Machine-learning estimates, not calculations

[ML-predicted r2SCAN+rVV10] Pt3Sn(111) on top of CrB-structured TaB(101) (remark: this method has passed no lab check, and failed one on pairs that react): reversible work per unit area to separate the interface into two free surfaces = 3.9 J/m2
[ML-predicted r2SCAN+rVV10] Sr(001) on SiC(10−10) (4H structure) (remark: this method failed its lab check): reversible work per unit area to separate the interface into two free surfaces = 2.22 J/m2
[ML-predicted r2SCAN+rVV10] I4/mmm WSi2(110) on Immm CsS(010) (remark: this method failed a lab check: work of separation): work per unit area to separate the interface into two free surfaces = 0.97 J/m2
[ML-predicted r2SCAN+rVV10] LuIr2(111)/HoTl(111): work per unit area to separate the interface into two free surfaces = 4.07 J/m2
[ML-predicted r2SCAN+rVV10] Ti2InN(0001)/MgF2(101) (remark: this method failed a lab check: work of separation): work per unit area to separate the interface into two free surfaces = 1.22 J/m2
[ML-predicted r2SCAN+rVV10] Pm-3m SrZrO3(110) on I4/mmm KAgO(110): work per unit area to separate the interface into two free surfaces = 0.62 J/m2
[ML-predicted r2SCAN+rVV10] CsICl2(11-20)/LaOF(101): work per unit area to separate the interface into two free surfaces = 0.33 J/m2
[ML-predicted r2SCAN+rVV10] PtSb(10-11)/Nb2Se3(10-1): work per unit area to separate the interface into two free surfaces = 0.94 J/m2
[ML-predicted r2SCAN+rVV10] P-3m1 Ag2F(01-11) on Im-3m V(110): work per unit area to separate the interface into two free surfaces = 3.54 J/m2
[ML-predicted r2SCAN+rVV10] TlAlF4(001)/KI(110): work per unit area to separate the interface into two free surfaces = 0.21 J/m2
[ML-predicted r2SCAN+rVV10] Pd3B(001)/Sr3V2O8(01-12) (remark: this method failed a lab check: work of separation): work per unit area to separate the interface into two free surfaces = 1.19 J/m2
[ML-predicted r2SCAN+rVV10] I4/mmm TaNi2(001) on I4/mmm Pa(101): work per unit area to separate the interface into two free surfaces = 4.75 J/m2
[ML-predicted r2SCAN+rVV10] NiAl(110)/cubic ZrO2(111) (remark: this method failed a lab check: work of separation): work per unit area to separate the interface into two free surfaces = 0.91 J/m2
[ML-predicted r2SCAN+rVV10] PtSi(011)/FePt(001): work per unit area to separate the interface into two free surfaces = 3.59 J/m2
[ML-predicted r2SCAN+rVV10] NbC(100)/Mo3Si(100): work per unit area to separate the interface into two free surfaces = 2.69 J/m2
[ML-predicted r2SCAN+rVV10] VFeSb(110)/LaScO3(100): work per unit area to separate the interface into two free surfaces = 2.15 J/m2
[ML-predicted r2SCAN+rVV10] Mo5Si3(100)/BaMoO3(110): work per unit area to separate the interface into two free surfaces = 2.13 J/m2
[ML-predicted r2SCAN+rVV10] Fm-3m Li3Sb(110) on I-42d CdSiAs2(110): work per unit area to separate the interface into two free surfaces = 0.91 J/m2
[ML-predicted r2SCAN+rVV10] Cu(110)/Lu(10-11): work per unit area to separate the interface into two free surfaces = 3.46 J/m2
[ML-predicted r2SCAN+rVV10] Pm-3m FeCo(110) on P42/mnm IrO2(110): work per unit area to separate the interface into two free surfaces = 3.09 J/m2
[ML-predicted r2SCAN+rVV10] CuScO2(10-10)/YOF(0001): work per unit area to separate the interface into two free surfaces = 0.94 J/m2
[ML-predicted r2SCAN+rVV10] Ti3Al(10-10)/IrSi(011): work per unit area to separate the interface into two free surfaces = 4.16 J/m2
[ML-predicted r2SCAN+rVV10] TiN(100)/Na(100): work per unit area to separate the interface into two free surfaces = 0.56 J/m2
[ML-predicted r2SCAN+rVV10] PrHg(111)/GaF3(0001) (remark: this method failed a lab check: work of separation): work per unit area to separate the interface into two free surfaces = 2.97 J/m2